{"compound": "Ti₀.₉Sr₀.₁O₁.₉/4H-SiC heterojunction", "method": "ML-r²SCAN with hybrid band edges", "remark": "a learned potential made the glass; this method failed a lab check", "electron barrier [eV]": -0.39}
{"compound": "In₀.₈Sn₀.₂O₁.₆/GaN heterojunction", "method": "ML-r²SCAN with hybrid band edges", "remark": "a learned potential made the glass; this method failed a lab check", "electron barrier [eV]": -1.52}
{"compound": "Zr₀.₈Ti₀.₂O₁.₇₁N₀.₁₉/GaN heterojunction", "method": "ML-r²SCAN with hybrid band edges", "remark": "a learned potential made the glass; this method failed a lab check", "electron barrier [eV]": 0.84}
{"compound": "Sr₀.₈In₀.₂O₁.₁/GaN heterojunction", "method": "ML-r²SCAN with hybrid band edges", "remark": "a learned potential made the glass; this method failed a lab check", "electron barrier [eV]": 0.47}
{"compound": "Ca₀.₉Al₀.₁O₁.₀₅/GaP heterojunction", "method": "ML-r²SCAN with hybrid band edges", "remark": "a learned potential made the glass; this method failed a lab check", "electron barrier [eV]": 0.95}
{"compound": "amorphous Hf2Pr2O7 on 4H-SiC", "method": "ML-r²SCAN with hybrid band edges", "remark": "a learned potential made the glass; this method failed a lab check; 4f levels left out", "electron barrier [eV]": 0.44}
{"compound": "Hf₀.₆Nb₀.₄O₂.₂/AlGaAs₂ heterojunction", "method": "ML-r²SCAN with hybrid band edges", "remark": "a learned potential made the glass; this method failed a lab check", "electron barrier [eV]": 0.34}
{"compound": "amorphous Pr0.5Ti0.5O1.5N0.17 on 4H-SiC", "method": "ML-r²SCAN with hybrid band edges", "remark": "a learned potential made the glass; this method failed a lab check; 4f levels left out", "electron barrier [eV]": -0.23}
{"compound": "Sm₂O₃/SiGe heterojunction", "method": "ML-r²SCAN with hybrid band edges", "remark": "a learned potential made the glass; this method failed a lab check; 4f levels left out", "electron barrier [eV]": 1.77}
{"compound": "La₀.₉Be₀.₁O₁.₄₅/SiGe heterojunction", "method": "ML-r²SCAN with hybrid band edges", "remark": "a learned potential made the glass; this method failed a lab check", "electron barrier [eV]": 2.28}
{"compound": "amorphous Ti0.6Hf0.4O2 on monolayer WSe2", "method": "ML-r²SCAN with hybrid band edges", "remark": "a learned potential made the glass; this method failed a lab check", "electron barrier [eV]": 0.14}
{"compound": "Si₀.₉P₀.₁O₂.₀₅/Ge heterojunction", "method": "ML-r²SCAN with hybrid band edges", "remark": "a learned potential made the glass; this method failed a lab check", "electron barrier [eV]": 4.38}
{"compound": "Ba₀.₉La₀.₁O₁.₀₅/single-layer WSe₂ heterojunction", "method": "ML-r²SCAN with hybrid band edges", "remark": "a learned potential made the glass; this method failed a lab check", "electron barrier [eV]": 2.29}
{"compound": "BO₀.₉₁N₀.₃₉/3C-SiC heterojunction", "method": "ML-r²SCAN with hybrid band edges", "remark": "a learned potential made the glass; this method failed a lab check", "electron barrier [eV]": 3.98}
{"compound": "Be₀.₅Hf₀.₅O₀.₉₁N₀.₃₉/Si heterojunction", "method": "ML-r²SCAN with hybrid band edges", "remark": "a learned potential made the glass; this method failed a lab check", "electron barrier [eV]": 1.35}
{"compound": "amorphous Hf0.8Ga0.2O1.9 on monolayer MoS2", "method": "ML-r²SCAN with hybrid band edges", "remark": "a learned potential made the glass; this method failed a lab check", "electron barrier [eV]": 2.09}
{"compound": "amorphous La0.7Be0.3O1.35 on InGaAs2", "method": "ML-r²SCAN with hybrid band edges", "remark": "a learned potential made the glass; this method failed a lab check", "electron barrier [eV]": 2.94}
{"compound": "Si₀.₆Pr₀.₄O₁.₈/InSb heterojunction", "method": "ML-r²SCAN with hybrid band edges", "remark": "a learned potential made the glass; this method failed a lab check; 4f levels left out", "electron barrier [eV]": 3.98}
{"compound": "amorphous Ge1O1.45N0.36 on 4H-SiC", "method": "ML-r²SCAN with hybrid band edges", "remark": "a learned potential made the glass; this method failed a lab check", "electron barrier [eV]": -0.24}
{"compound": "Nb₀.₈Hf₀.₂O₂.₄/single-layer WS₂ heterojunction", "method": "ML-r²SCAN with hybrid band edges", "remark": "a learned potential made the glass; this method failed a lab check", "electron barrier [eV]": 0.12}
{"compound": "Al₀.₈Zn₀.₂O₁.₄/single-layer WSe₂ heterojunction", "method": "ML-r²SCAN with hybrid band edges", "remark": "a learned potential made the glass; this method failed a lab check", "electron barrier [eV]": 1.01}
{"compound": "Mg₀.₈Sc₀.₂O₀.₉₄N₀.₁/GaN heterojunction", "method": "ML-r²SCAN with hybrid band edges", "remark": "a learned potential made the glass; this method failed a lab check", "electron barrier [eV]": 0.88}
{"compound": "Sr₀.₇Nb₀.₃O₁.₄₅/4H-SiC heterojunction", "method": "ML-r²SCAN with hybrid band edges", "remark": "a learned potential made the glass; this method failed a lab check", "electron barrier [eV]": -0.35}
{"compound": "amorphous B0.8Dy0.2O1.5 on Si", "method": "ML-r²SCAN with hybrid band edges", "remark": "a learned potential made the glass; this method failed a lab check; 4f levels left out", "electron barrier [eV]": 2.81}